Estimated by a model fitted to DFT

formula & method & work of separation [J/m²] \\
\hline
P63/mmc Ti(0001) on P4/mbm Hf3Si2(100) & estimated r²SCAN+rVV10 & 4.21 \\